Estimates, from a fitted model

ML-estimated band gap [eV]
Ga0.878In0.122As0.21Sb0.79, 0.60
B2Br2SO11, 4.8
RbNa2P, 1.1
K1.96Rb0.04Gd2Sb2Se9, 1.3
LaV0.99Sb0.01O4, 3.4
K0.6Cs1.4HYCl6, 6.6
Ce6Si4O17, 3.5
La1.95Pr0.05O3, 5.4
Co0.03Mg0.97Ti2O5, 2.9
KSm(SeO3)2, 4.7
K2NaScBr6, 4.0
CsGaO2, 4.9
Cd0.24Hg2.76S2I2 [Imma], 2.2
PbO3F, 2.5
H12PtC4Se2Br4, 2.4
Ga0.95Al0.05N, 3.4
K3Sb2Br9, 2.5
Tm2Ta2O7Cl2, 4.2
K2TiCdO4, 3.9
Ho3Ga0.85Bi0.15O6, 4.7
Rh0.9Al0.1AsO4, 2.3
Tb12TiGe3S13O17, 2.2
Nd4Fe(SbO5)2, 1.7
AsZr2F6 [P-1], 2.6
KLiBaS2, 3.8
Fe0.9Ca0.1F2, 5.3
K3Er2HgTe5, 1.6
TlLaTe2, 1.3
BaLa2ZnSe0.08S4.92, 2.8
Rb2HfCl4Br2 [Fm-3m], 4.4
InAgGeSe4, 1.7
K0.25Cs1.75TeCl6, 2.8